At the ML-r2SCAN level, monoclinic Th4V2Bi3N3 in C2/c shows a predicted E_gap of 0.00 eV.
At the ML-r2SCAN+rVV10 level, R-3c Zr3O(0001) on top of I-4 Cu2ZnSnS4(001) (remark: this method failed a lab check) shows a work of separation W_sep of 3.81 J/m^2.
At the ML-HSE06 level, SrLuYO4 in P-6 shows a predicted E_gap of 4.71 eV.
At the ML-HSE06+SOC level, the ZnCdSe (Zn content 68.75%)/ZnSTe (Te content 56.25%) interface on GaAs(001) (remark: this method failed a lab check) shows a conduction band step from Zn0.6875Cd0.3125Se to ZnS0.4375Te0.5625 of 0.68 eV.
At the ML-r2SCAN level, C10H11ClO2 in P-1 shows an εs of 3.78.
According to ML-r2SCAN, a (10-14)-oriented surface of trigonal Zr9Se4O2 in P-3c1 has a γ_surf of 1.37 J/m^2.
According to ML-r2SCAN+rVV10, triclinic C5H9N9O2Se in P-1 has an effective mass of electrons of 7.7 m₀.
At the ML-r2SCAN level, amorphous SiO2/HfO2 with an oxide layer of 75% Yb and 25% Ga (remark: a learned potential made the glass; this method failed a lab check; the HfO2 is largely crystalline) shows a Vt shift of -0.182 V.
At the ML-r2SCAN+rVV10 with HSE06 band edges level, Pt on the Cu site in kesterite-type Cu2ZnGeTe4 (in the growth that favours it most) (remark: further charges may be stable) shows a formation energy (EF = Eg/2) of 1.68 eV.
According to ML-r2SCAN+U, rhombohedral MnZr6O13 in R-3 (at 300 K) has a monoisotopic lattice thermal conductivity of 4.5 W/m-K.
At the ML-r2SCAN with HSE06 band edges level, Pd3Sn on ZnSe(001) (remark: this method failed a lab check) shows a Schottky barrier height for electrons of 1.19 eV.
According to ML-r2SCAN+rVV10, triclinic SiAg2HgSeS3 in P-1 has an effective mass of electrons of 0.223 m₀.
At the ML-r2SCAN, quasi-harmonic to first order level, cubic Ti8CuC3N4 in P4332 shows an average linear CTE at room temperature (r2SCAN) of 7.0 ppm/°C.
At the ML-r2SCAN level, hexagonal Hf2AlSe in P63/mmc shows a predicted E_gap of 0.00 eV.
At the ML-HSE06+SOC level, the In0.75Ga0.25As0.3125P0.6875/In0.3125Ga0.6875As0.75Sb0.25 interface on GaAs(110) (remark: this method failed a lab check) shows a conduction band step from In0.75Ga0.25As0.3125P0.6875 to In0.3125Ga0.6875As0.75Sb0.25 of -0.02 eV.
According to ML-r2SCAN, quasi-harmonic to first order, tetragonal cadmium aluminate in I41/amd has an average linear CTE at room temperature (r2SCAN) of 5.7 ppm/°C.
At the ML-G0W0 with spin-orbit coupling level, monoclinic C10H18O6 in P21/c shows a predicted E_gap of 9.03 eV.
According to ML-r2SCAN+rVV10 with HSE06 band edges, P63/mmc Sr(0001) deposited on P-43m Cu3TaS4(110) (remark: this method failed a lab check) has a Schottky barrier height for electrons of 0.66 eV.
According to ML-r2SCAN, the NiP–3C-SiC(110) interface has a specific interfacial energy of 2.15 J/m^2.
At the ML-HSE06+D3 level, orthorhombic Ag2SiSeS2 in Cmc21 shows a predicted E_gap of 2.20 eV.
According to ML-r2SCAN, amorphous Sb50Al34Mg16 oxynitride with 18% N (remark: a learned potential made the glass) has a predicted Eg including tail states of 2.41 eV.
At the ML-r2SCAN+rVV10 level, Fm-3m LaS(100) on top of P63mc GaN(10-10) (remark: this method failed a lab check) shows a work of separation W_sep of 1.59 J/m^2.
According to ML-r2SCAN, Pd3Pb on GaP(001) has a specific interfacial energy of 0.40 J/m^2.
According to ML-r2SCAN, triclinic MnAu3Ge in P-1 has a heat of formation of -0.08 eV per atom.
According to ML-r2SCAN, orthorhombic Ti3Tl3BiPt6O17 in Fmmm has a predicted E_gap of 0.26 eV.
According to ML-r2SCAN+rVV10 with HSE06 band edges, MgAl2O4(001) covered by W(110) has a Schottky barrier height for electrons of 3.08 eV.
According to ML-r2SCAN, a solid solution of magnesium in iridium at a temperature of 800 K has a segregation free energy at grain boundaries (ΔF_seg) of -0.39 eV.
According to ML-r2SCAN, tetragonal Li7YHfZrN6 in P42/mnm has a K0 of 103 GPa.
At the ML-r2SCAN level, a (10-13)-oriented surface of trigonal BeAl2InF11 in P-3c1 shows a γ_surf of 0.96 J/m^2.
At the ML-r2SCAN level, a-Al0.51Mg0.29Hf0.2O0.175N0.853 (remark: a learned potential made the glass) shows a static dielectric constant of 13.5.
According to ML-r2SCAN, Mg5Au2 in Ibam has a G of 22.8 GPa.
At the ML-r2SCAN+rVV10 level, a-Sb59Ge11Se30 (remark: a learned potential made the glass) shows a ρ of 5.66 g/cm³.